Calculated results with some random noise added

crystal, symmetry, case, method, remark, result
low quartz (SiO₂), -, F-N pair (F_O–N_O), approximate DFT-HSE06, F_O–N_O(+1) has rearranged away from the named sites, E_b for Fermi level at the valence band maximum (positive if bound) -0.6 eV
monoclinic ordered Hf₀.₅Zr₀.₅O₂, "Pc, no. 7", "W-O pair (W_Hf–Oᵢ), long-range-ordered alloy", approximate DFT-HSE06, the host may rearrange around O_i(+2), E_b for Fermi level at the host's own trapped hole's level (positive if bound) -1.32 eV